{"formula": "SrMg2Sb2 (0001) [P-3m1] covered by NiO (100) [Fm-3m]", "xc": "ML-r2SCAN+rVV10 with HSE06 band edges", "valence offset (film less substrate) [eV]": -1.84}
{"formula": "orthorhombic Y3Gd5O12", "sg": "I212121, #24", "xc": "ML-r2SCAN+rVV10", "hole mass [m_e]": 5.5}
{"formula": "orthorhombic Zn4CdSe4S", "sg": "Imm2, #44", "case": "La-on-Cd substitution, in the growth that favours it most", "xc": "ML-r2SCAN with HSE06 band edges", "remark": "further charges may be stable", "formation energy with Fermi level in mid gap [eV]": 1.18}
{"formula": "amorphous ZnO-SiO2 (molar ratio 66:34)", "xc": "ML-r2SCAN+rVV10", "remark": "a learned potential made the glass", "Young's modulus [GPa]": 80}
{"formula": "rhombohedral copper gallium oxide", "sg": "R-3m, #166", "case": "Cu-on-Ga antisite defect", "xc": "ML-HSE06", "remark": "further charges may be stable", "transition level above valence band (0/-1) [eV]": 0.47}
{"formula": "Fm-3m Ir(110) on I-42d ZnGeAs2(101)", "xc": "ML-r2SCAN+rVV10 with HSE06 band edges", "remark": "this method failed a lab check", "electron barrier [eV]": 0.76}
{"formula": "amorphous Co66Al34 oxide", "xc": "ML-r2SCAN", "remark": "a learned potential made the glass", "static dielectric constant": 11.6}
{"formula": "AlF3 (11-20) [R-3c] covered by Bi4Se3 (0001) [R-3m]", "xc": "ML-r2SCAN+rVV10", "remark": "this method failed a lab check", "work of separation [J/m²]": 0.18}